Estimated by a model fitted to DFT

formula, space group, case, functional, remark, result
m-hafnium(IV) oxide, -, pair made of a strontium dopant on a hafnium site and an aluminum dopant on a hafnium site, ML-predicted hybrid DFT (HSE06), shallow levels aren't counted, (1-/3-) transition level above the valence band 1.98 eV
h-BN, P63/mmc, Al on B's site next to Zn on B's site, ML-hybrid DFT (HSE06), shallow levels aren't counted, (0/1-) acceptor level above the valence band 1.88 eV
wurtzite AlN, P63mc, C on Al's site next to interstitial C, ML-hybrid DFT (HSE06), shallow levels aren't counted, (1-/3-) transition level above the valence band 4.95 eV
molybdenite (moly disulfide), P63/mmc, pair made of a tungsten dopant on a molybdenum site and a boron dopant on a molybdenum site, estimated hybrid DFT (HSE06), shallow levels aren't counted, (1-/2-) double acceptor level above the valence band 0.66 eV
hexagonal La2O3, P-3m1, Al on La's site next to As on La's site, ML-estimated hybrid DFT (HSE06), shallow levels aren't counted, (2+/0) transition level above the valence band 2.62 eV
alpha-aluminum(III) oxide, -, pair made of interstitial copper and a zirconium dopant on an aluminum site, ML-estimated hybrid DFT (HSE06), shallow levels aren't counted, (2+/1+) double donor level above the valence band 5.42 eV
InGaZnO4 (indium gallium zinc oxide), P2/m, "pair made of a titanium dopant on an indium site and a tin dopant on a zinc site, ordered alloy structure", ML-hybrid DFT (HSE06), shallow levels aren't counted, (3+/2+) triple donor level above the valence band 2.77 eV
zinc-blende GaP, F-43m, In on Ga's site next to O on P's site, estimated hybrid DFT (HSE06), shallow levels aren't counted, (1+/1-) transition level above the valence band 1.3 eV
β-carborundum, -, pair made of a copper dopant on a silicon site and a cadmium dopant on a carbon site, estimated hybrid DFT (HSE06), shallow levels aren't counted, (1-/2-) double acceptor level above the valence band 1.83 eV
periclase (magnesium monoxide), -, pair made of a barium dopant on a magnesium site and a boron dopant on a magnesium site, estimated hybrid DFT (HSE06), shallow levels aren't counted, (3+/2+) triple donor level above the valence band 0.07 eV
bixbyite yttrium sesquioxide, -, pair made of the oxygen self-interstitial and a lithium dopant on an yttrium site, surrogate hybrid DFT (HSE06), shallow levels aren't counted, (1+/0) donor level above the valence band 0.83 eV
diamond cubic Si, Fd-3m, interstitial Na next to interstitial Na, surrogate hybrid DFT (HSE06), shallow levels aren't counted, (2+/0) transition level above the valence band 0.98 eV